Task: estimate the ML-r²SCAN with hybrid band edges result for 4H-SiC with an a-Mg$_{2}$Er$_{2}$O$_{5}$ overlayer (remark: a learned potential made the glass; this method failed a lab check; 4f levels left out).
Answer: electron injection barrier -0.04 eV

Task: estimate the ML-r²SCAN with hybrid band edges result for 3C-SiC with an a-Ta$_{0.6}$Ge$_{0.4}$O$_{2.3}$ overlayer (remark: a learned potential made the glass; this method failed a lab check).
Answer: electron injection barrier 1.51 eV

Task: estimate the ML-r²SCAN with hybrid band edges result for indium arsenide with an a-Si$_{0.7}$Ta$_{0.3}$O$_{2.15}$ overlayer (remark: a learned potential made the glass; this method failed a lab check).
Answer: electron injection barrier 3.66 eV

Q: What does ML-r²SCAN with hybrid band edges give for amorphous La0.8Zr0.2O1.6 on GaN (remark: a learned potential made the glass; this method failed a lab check)?
A: The electron injection barrier is 1.75 eV.

Task: estimate the ML-r²SCAN with hybrid band edges result for InAlAs$_{2}$ with an a-Zr$_{0.6}$Si$_{0.4}$O$_{1.71}$N$_{0.19}$ overlayer (remark: a learned potential made the glass; this method failed a lab check).
Answer: electron injection barrier 1.67 eV

Q: What does ML-r²SCAN with hybrid band edges give for InGaSb$_{2}$ with an a-Nb$_{2}$O$_{5}$ overlayer (remark: a learned potential made the glass; this method failed a lab check)?
A: The electron injection barrier is 1.37 eV.

Task: estimate the ML-r²SCAN with hybrid band edges result for InGaAs$_{2}$ with an a-Y$_{0.6}$Nb$_{0.4}$O$_{1.9}$ overlayer (remark: a learned potential made the glass; this method failed a lab check).
Answer: electron injection barrier 2.13 eV

Q: What does ML-r²SCAN with hybrid band edges give for 4H-SiC with an a-Zr$_{0.8}$Rh$_{0.2}$O$_{1.9}$ overlayer (remark: a learned potential made the glass; this method failed a lab check)?
A: The electron injection barrier is 0.03 eV.

Q: What does ML-r²SCAN with hybrid band edges give for gallium nitride with an a-Hf$_{0.9}$Zr$_{0.1}$O$_{1.71}$N$_{0.19}$ overlayer (remark: a learned potential made the glass; this method failed a lab check)?
A: The electron injection barrier is 1.52 eV.

Q: What does ML-r²SCAN with hybrid band edges give for silicon with an a-Zr$_{2}$Ta$_{2}$O$_{9}$ overlayer (remark: a learned potential made the glass; this method failed a lab check)?
A: The electron injection barrier is 0.82 eV.

Q: What does ML-r²SCAN with hybrid band edges give for monolayer tungsten diselenide with an a-Mg$_{0.9}$La$_{0.1}$O$_{0.64}$N$_{0.27}$ overlayer (remark: a learned potential made the glass; this method failed a lab check)?
A: The electron injection barrier is 1.67 eV.

Q: What does ML-r²SCAN with hybrid band edges give for monolayer molybdenum disulfide with an a-As$_{0.8}$Sr$_{0.2}$O$_{2.2}$ overlayer (remark: a learned potential made the glass; this method failed a lab check)?
A: The electron injection barrier is 1.01 eV.

Task: estimate the ML-r²SCAN with hybrid band edges result for gallium nitride with an a-AlO$_{0.91}$N$_{0.39}$ overlayer (remark: a learned potential made the glass; this method failed a lab check).
Answer: electron injection barrier 1.99 eV

Task: estimate the ML-r²SCAN with hybrid band edges result for germanium with an a-Nb$_{0.6}$Si$_{0.4}$O$_{2.3}$ overlayer (remark: a learned potential made the glass; this method failed a lab check).
Answer: electron injection barrier 1.45 eV

Task: estimate the ML-r²SCAN with hybrid band edges result for 4H-SiC with an a-Ho$_{0.9}$Sc$_{0.1}$O$_{1.5}$ overlayer (remark: a learned potential made the glass; this method failed a lab check; 4f levels left out).
Answer: electron injection barrier -0.14 eV

Q: What does ML-r²SCAN with hybrid band edges give for silicon with an a-BO$_{1.09}$N$_{0.27}$ overlayer (remark: a learned potential made the glass; this method failed a lab check)?
A: The electron injection barrier is 3.54 eV.

Task: estimate the ML-r²SCAN with hybrid band edges result for gallium nitride with an a-Be$_{0.5}$Ge$_{0.5}$O$_{0.91}$N$_{0.39}$ overlayer (remark: a learned potential made the glass; this method failed a lab check).
Answer: electron injection barrier 1.47 eV

Task: estimate the ML-r²SCAN with hybrid band edges result for 4H-SiC with an a-Nd$_{0.6}$Mg$_{0.4}$Se$_{0.95}$N$_{0.24}$ overlayer (remark: a learned potential made the glass; this method failed a lab check; 4f levels left out).
Answer: electron injection barrier -0.11 eV

Task: estimate the ML-r²SCAN with hybrid band edges result for 4H-SiC with an a-Sr$_{0.8}$Ta$_{0.2}$O$_{1.11}$N$_{0.12}$ overlayer (remark: a learned potential made the glass; this method failed a lab check).
Answer: electron injection barrier -0.43 eV

Task: estimate the ML-r²SCAN with hybrid band edges result for gallium nitride with an a-Ti$_{0.8}$Al$_{0.2}$O$_{1.9}$ overlayer (remark: a learned potential made the glass; this method failed a lab check).
Answer: electron injection barrier 0.81 eV

Task: estimate the ML-r²SCAN with hybrid band edges result for amorphous Ba0.6Si0.4O1.02N0.25 on monolayer WS2 (remark: a learned potential made the glass; this method failed a lab check).
Answer: electron injection barrier 2.72 eV

Task: estimate the ML-r²SCAN with hybrid band edges result for gallium antimonide with an a-Ta$_{0.7}$La$_{0.3}$O$_{2.2}$ overlayer (remark: a learned potential made the glass; this method failed a lab check).
Answer: electron injection barrier 1.72 eV

Task: estimate the ML-r²SCAN with hybrid band edges result for SiGe with an a-Si$_{0.6}$Dy$_{0.4}$O$_{1.54}$N$_{0.17}$ overlayer (remark: a learned potential made the glass; this method failed a lab check; 4f levels left out).
Answer: electron injection barrier 2.68 eV

Task: estimate the ML-r²SCAN with hybrid band edges result for 3C-SiC with an a-Al$_{0.5}$Zr$_{0.5}$O$_{1.5}$N$_{0.17}$ overlayer (remark: a learned potential made the glass; this method failed a lab check).
Answer: electron injection barrier 2.00 eV